Estimates, from a fitted model

Columns: ML-estimated transverse sound velocity [km/s]; ML-estimated thermal conductivity [W/(m K)]; ML-estimated Debye temperature [kelvins]
Mn₅Ti₀.₃₂As₀.₆₈B₂ 3.87 8.0 531
K₂Pd₃S₄ 1.59 2.24 183
Ba₃Al₂P₄ 2.63 1.52 278
Ga₂(FeGe)₃ 2.93 2.66 388
Pt₁₃Sn₈P₃ 1.68 13.7 193
Sr₀.₆₂₉Ca₀.₁₁₁Fe₀.₁₈Mg₀.₀₈Al₁.₉₉O₄ [Fd3̄m] 4.02 3.17 566